Provenance: each value below was estimated by a machine-learned model emulating the named method, and none was calculated or measured. Some random noise has been added.

With ML-predicted DFT-HSE06, the binding energy Eb (energy cost of separating the pair) for neutral pair from neutral constituents for a defect pair of H at an interstitial site and H at an interstitial site (H_i–H_i) in cubic Sc2O3 (Ia-3) is 1.60 eV.
Note on the Tl(0001)/SiO2(001) (α-cristobalite structure) boundary decorated with 2.5 N atoms per square nanometre (remark: not checked against measurements): work of separation with ML-predicted DFT-r2SCAN is 1.68 J/m².
The table lists the ML-predicted DFT-r2SCAN interfacial segregation energy (energy at the preferred interface site, taking the semiconductor interior as zero) for the Ti interstitial at the plane of contact between Pd (fcc) and Si(111) (remark: an idealized interface) as about -2.0 eV.
Note on Au on Zn's site next to C on Zn's site in wurtzite ZnO (P63mc): binding energy of the complex for neutral pair from neutral constituents (energy cost of separating the pair) with ML-predicted DFT-HSE06 is about 3.24 eV.
For reference, the ML-predicted DFT-r2SCAN segregation energy (negative when the best interface site is more stable than a site inside the semiconductor) for a single N interstitial where Ag3Sb (relaxed from COD 1510041) meets Si(111) (remark: an idealized interface) is about -1.8 eV.
For the Rh(111)/Li2CO3(001) (zabuyelite structure) junction incorporating 6.1 H atoms per square nanometre (remark: not checked against measurements), the ML-predicted DFT-r2SCAN interfacial work of separation is 0.2 J/m².
